the interface between Pb(001) and Y$_{2}$O$_{3}$(110) (bixbyite structure) was studied in ML-r2SCAN+rVV10 with HSE06 band edges, where its Schottky barrier Φ$_{n}$ equals 2.40 eV.

Within ML-r2SCAN+rVV10 with HSE06 band edges, the interface between Ga(010) and Si$_{3}$N$_{4}$(0001) (α-silicon nitride structure) is found to have a Schottky barrier Φ$_{n}$ of 3.80 eV.

Within ML-r2SCAN+rVV10 with HSE06 band edges, the interface between CoAl(110) and LaOCl(001) (matlockite structure) is found to have a Schottky barrier Φ$_{n}$ of 1.97 eV.

Within ML-r2SCAN+rVV10 with HSE06 band edges, Fe(110) on ZnF2(110) (rutile structure) is found to have a Schottky barrier Φ$_{n}$ of 1.65 eV.

Within ML-r2SCAN+rVV10 with HSE06 band edges, Ni(111) on In2O3(0001) (corundum structure) is found to have a Schottky barrier Φ$_{n}$ of -0.13 eV.

Re(0001) on HfO2(001) (baddeleyite structure) was studied in ML-r2SCAN+rVV10 with HSE06 band edges, where its Schottky barrier Φ$_{n}$ equals 1.80 eV.

Within ML-r2SCAN+rVV10 with HSE06 band edges, the interface between Mg(0001) and CaO(001) (rock salt structure) is found to have a Schottky barrier Φ$_{n}$ of 1.89 eV.

Within ML-r2SCAN+rVV10 with HSE06 band edges, the interface between Cu(111) and Ga$_{2}$O$_{3}$(11$\bar{2}$0) (corundum structure) is found to have a Schottky barrier Φ$_{n}$ of 0.82 eV.

RuAl(110) on Nb2O5(111) (B-type pentoxide structure) was studied in ML-r2SCAN+rVV10 with HSE06 band edges, where its Schottky barrier Φ$_{n}$ equals 0.55 eV.

Within ML-r2SCAN+rVV10 with HSE06 band edges, the interface between Ga(010) and In$_{2}$O$_{3}$(01$\bar{1}$2) (corundum structure) is found to have a Schottky barrier Φ$_{n}$ of -0.43 eV.

the interface between Ti(0001) and LaGaO$_{3}$(010) (orthorhombic perovskite structure) was studied in ML-r2SCAN+rVV10 with HSE06 band edges, where its Schottky barrier Φ$_{n}$ equals 1.80 eV.

Within ML-r2SCAN+rVV10 with HSE06 band edges, the interface between Cr(110) and ThO$_{2}$(111) (fluorite structure) is found to have a Schottky barrier Φ$_{n}$ of 1.69 eV.